Estimated by a model fitted to DFT

zinc-blende ZnSe, Ga_Zn-Sb_Zn complex
functional: surrogate HSE06
energy released by the reaction Ga_Zn(+1) + Sb_Zn(0) → Ga_Zn–Sb_Zn(+1): 0.16 eV

4H-SiC, Au_C-H_i complex
functional: surrogate HSE06
binding energy (positive if they attract) (Au_C(-1) + H_i(+1) → Au_C–H_i(0)): 1.98 eV

wurtzite AlN, Si_N substitutional defect directly beside Sn on the Al sublattice
functional: ML-HSE06
reaction energy gain for Si_N(0) + Sn_Al(+1) → Si_N–Sn_Al(+1): 0.76 eV

polar orthorhombic HfO2, N on O's site next to S on O's site
functional: ML-predicted HSE06
binding energy of the neutral pair: 0.4 eV

β-Ga2O3, Al in place of one Ga atom paired with C on the Ga site
functional: ML-estimated HSE06
binding energy in the neutral charge state: 0.05 eV

zinc-blende ZnS, Lu occupying one Zn site immediately neighbouring Na at a site normally held by Zn
functional: ML-predicted HSE06
binding energy, neutral complex from neutral partners: 3.71 eV

zinc-blende GaSb (space group F-43m), V_Ga defect and substitutional C on the Sb site on neighbouring sites
functional: ML-HSE06
pair binding energy at total charge -1: -0.1 eV

bixbyite In2O3, complex of Ba at an In site and an O atom at an interstitial site
functional: ML-predicted HSE06
binding energy of the neutral pair: 1.29 eV

ceria (CeO2), Ca on Ce's site next to interstitial Co
functional: surrogate HSE06
binding energy (attraction positive) for Ca_Ce(-2) + Co_i(+3) → Ca_Ce–Co_i(+1): 1.58 eV

zinc-blende ZnTe, Sn on Zn's site next to interstitial F
functional: ML-HSE06
stabilization energy of the pair in Sn_Zn(0) + F_i(-1) → Sn_Zn–F_i(-1): 0.19 eV

wurtzite GaN, Ga_i-Ga_i complex
functional: surrogate HSE06
binding energy (positive if they attract) (Ga_i(+2) + Ga_i(+2) → Ga_i–Ga_i(+4)): -1.01 eV

In0.5Ga0.5As, with In and Ga in alternate (001) planes (the real alloy is mostly random), Sn_In-Ti_Ga pair
functional: surrogate HSE06
association energy for Sn_In(+1) + Ti_Ga(+1) → Sn_In–Ti_Ga(+2): -0.27 eV

HfZrO4 (space group Pc), Be on Hf's site next to Ta on Zr's site, an ordered alloy
functional: ML-estimated HSE06
binding energy of the -5 complex: -0.44 eV

2H-WSe2, Mn_W substitutional defect in the first coordination shell of substitutional Re on the W site
functional: estimated HSE06
energy lowering upon pairing, Mn_W(-1) + Re_W(+1) → Mn_W–Re_W(0): 0.51 eV

alpha-quartz SiO2 (space group P3221), Si_O-Zr_Si pair
functional: surrogate HSE06
fixed-charge binding energy for Si_O(+3) + Zr_Si(0) + 2 h⁺ → Si_O–Zr_Si(+5): 4.2 eV

zinc-blende GaAs, B at a site normally held by Ga paired with Br on the As sublattice at nearest-neighbour distance
functional: ML-predicted HSE06
energy released by the reaction B_Ga(0) + Br_As(+2) → B_Ga–Br_As(+2): 0 eV